Neural-network predictions for real and hypothetical materials:

[ML-DFT (r2SCAN)] Ca5Mg4In7Ga3 (space group Immm): formation energy = -0.41 eV/atom